Surrogate-model predictions

surrogate r2SCAN+rVV10 run on NdB₆(111) (Pm3̄m) deposited on TaN(112̄0) (P6̄m2) finished: work per unit area to separate the interface into two free surfaces = 3.11 J/m2
surrogate r2SCAN+rVV10 run on Ti₂O₃(011̄2) (R3̄c) deposited on TiB₂(0001) (P6/mmm) finished: work per unit area to separate the interface into two free surfaces = 3.34 J/m2
surrogate r2SCAN+rVV10 run on VH₂(111) (Fm3̄m) deposited on Ni₃N(0001) (P6₃22) finished: work per unit area to separate the interface into two free surfaces = 3.45 J/m2
surrogate r2SCAN+rVV10 run on Nb₃Ge(110) (Pm3̄n) deposited on Rb₂PbCl₆(110) (Fm3̄m) (remark: this method failed a lab check: work of separation) finished: work per unit area to separate the interface into two free surfaces = 2.54 J/m2
surrogate r2SCAN+rVV10 run on Fm-3m MgO(100) on P-4m2 CdZnTe2(001) [zincblende (100)] finished: work per unit area to separate the interface into two free surfaces = 0.38 J/m2
surrogate r2SCAN+rVV10 run on ScS(100) (Fm3̄m) deposited on LaTaO₄(001) (P2₁/c) (remark: this method failed a lab check: work of separation) finished: work per unit area to separate the interface into two free surfaces = 1.04 J/m2
surrogate r2SCAN+rVV10 run on Ag(001) on WO₂(100) (tugarinovite structure) (remark: this method has passed no lab check, and failed one on pairs that react) finished: reversible work per unit area to separate the interface into two free surfaces = 1.15 J/m2
surrogate r2SCAN+rVV10 run on AlTi₄N₃(0001) (P6₃/mmc) deposited on SrMnO₃(111) (Pm3̄m) (remark: this method failed a lab check: work of separation) finished: work per unit area to separate the interface into two free surfaces = 4.69 J/m2
surrogate r2SCAN+rVV10 run on Ni(111) on VSi₂(0001) (C40 structure) (remark: this method has passed no lab check, and failed one on pairs that react) finished: reversible work per unit area to separate the interface into two free surfaces = 4.71 J/m2
surrogate r2SCAN+rVV10 run on Ta(100) (Im3̄m) deposited on CrB(010) (Cmcm) finished: work per unit area to separate the interface into two free surfaces = 5.28 J/m2
surrogate r2SCAN+rVV10 run on FeAl₆(111) (Cmcm) deposited on TmAu(100) (Pm3̄m) finished: work per unit area to separate the interface into two free surfaces = 2.88 J/m2
surrogate r2SCAN+rVV10 run on SrPd₂(100) (Fd3̄m) deposited on La₄Ti₃O₁₂(101̄4) (R3̄) (remark: this method failed a lab check: work of separation) finished: work per unit area to separate the interface into two free surfaces = 1.75 J/m2
surrogate r2SCAN+rVV10 run on SrPd₅(101̄0) (P6/mmm) deposited on Hf(0001) (P6₃/mmc) finished: work per unit area to separate the interface into two free surfaces = 4.98 J/m2
surrogate r2SCAN+rVV10 run on P213 RhSi(100) on Cmcm TaB(010) finished: work per unit area to separate the interface into two free surfaces = 4.78 J/m2
surrogate r2SCAN+rVV10 run on Hf(0001) (P6₃/mmc) deposited on YPt₃(110) (Pm3̄m) finished: work per unit area to separate the interface into two free surfaces = 5.48 J/m2
surrogate r2SCAN+rVV10 run on ThP(100) (Fm3̄m) deposited on SrHfO₃(010) (Pnma) (remark: this method failed a lab check: work of separation) finished: work per unit area to separate the interface into two free surfaces = 2.01 J/m2
surrogate r2SCAN+rVV10 run on P4/mmm CuAu(110) on P4/nmm PrOI(001) (remark: this method failed a lab check: work of separation) finished: work per unit area to separate the interface into two free surfaces = 0.4 J/m2
surrogate r2SCAN+rVV10 run on AuSn₄(110) (Ccce) deposited on GaN(110) (F4̄3m) (remark: this method failed a lab check: work of separation) finished: work per unit area to separate the interface into two free surfaces = 1.31 J/m2
surrogate r2SCAN+rVV10 run on TaP(103) (I4₁md) deposited on LaSb(100) (Fm3̄m) finished: work per unit area to separate the interface into two free surfaces = 1.24 J/m2
surrogate r2SCAN+rVV10 run on P42/mnm CrO2(101) on P21/c HfO2(10-1) (remark: this method failed a lab check: work of separation) finished: work per unit area to separate the interface into two free surfaces = 2.14 J/m2
surrogate r2SCAN+rVV10 run on La(0001) (P6₃/mmc) deposited on LaTe(100) (Fm3̄m) finished: work per unit area to separate the interface into two free surfaces = 1.23 J/m2
surrogate r2SCAN+rVV10 run on InSb(110) (F4̄3m) deposited on Bi₂O₂Se(101) (I4/mmm) finished: work per unit area to separate the interface into two free surfaces = 0.36 J/m2
surrogate r2SCAN+rVV10 run on Cu₂MgSiS₄(010) (Pmn2₁) deposited on KLaO₂(0001) (R3̄m) finished: work per unit area to separate the interface into two free surfaces = 0.3 J/m2
surrogate r2SCAN+rVV10 run on Os(0001) on OsB2(210) (ruthenium diboride structure) (remark: this method has passed no lab check, and failed one on pairs that react) finished: reversible work per unit area to separate the interface into two free surfaces = 4.17 J/m2
surrogate r2SCAN+rVV10 run on Pt₂Si(100) (I4/mmm) deposited on SrZrO₃(001) (Pnma) (remark: this method failed a lab check: work of separation) finished: work per unit area to separate the interface into two free surfaces = 1.37 J/m2
surrogate r2SCAN+rVV10 run on Cr₃C₂(100) (Pnma) deposited on RhTe(101̄0) (P6₃/mmc) finished: work per unit area to separate the interface into two free surfaces = 2.61 J/m2
surrogate r2SCAN+rVV10 run on PtTe(0001) (R3̄m) deposited on Cu₂CdSiSe₄(010) (Pmn2₁) (remark: this method failed a lab check: work of separation) finished: work per unit area to separate the interface into two free surfaces = 0.45 J/m2
surrogate r2SCAN+rVV10 run on Ni₃P(101) (I4̄) deposited on ThSe₂(001) (Pnma) (remark: this method failed a lab check: work of separation) finished: work per unit area to separate the interface into two free surfaces = 1.58 J/m2
surrogate r2SCAN+rVV10 run on YGe(010) (Cmcm) deposited on Cu₂O(110) (Pn3̄m) (remark: this method failed a lab check: work of separation) finished: work per unit area to separate the interface into two free surfaces = 2.63 J/m2
surrogate r2SCAN+rVV10 run on PtSe₂(0001) (P3̄m1) deposited on GaSe(0001) (P6̄m2) (remark: this method failed a lab check: work of separation) finished: work per unit area to separate the interface into two free surfaces = 0.33 J/m2
surrogate r2SCAN+rVV10 run on PtSn(101̄0) (P6₃/mmc) deposited on HfIr₃(110) (Pm3̄m) finished: work per unit area to separate the interface into two free surfaces = 3.66 J/m2
surrogate r2SCAN+rVV10 run on Ni(001) on NbO(110) (niobium monoxide structure) (remark: this method has passed no lab check, and failed one on pairs that react) finished: reversible work per unit area to separate the interface into two free surfaces = 3.81 J/m2